Surrogate-model predictions

Q: What does ML-estimated HSE give for a C-site vacancy adjacent to Fe in an interstitial position in 4H-SiC (remark: shallow levels aren't counted)?
A: The charge-state transition level (2+/+) referenced to the VBM is 0.94 eV.

Q: What does ML-estimated HSE give for Hf-site C adjacent to Hf-site Lu in orthorhombic HfO$_2$ (Pca2$_1$, No. 29) (remark: shallow levels aren't counted)?
A: The charge-state transition level (2+/+) referenced to the VBM is 0.68 eV.